Output of a DFT surrogate for possibly hypothetical materials:

ML-r2SCAN+U gives O6RuSSn (P42nm, tetragonal) a hole mass of 5.0 m_e.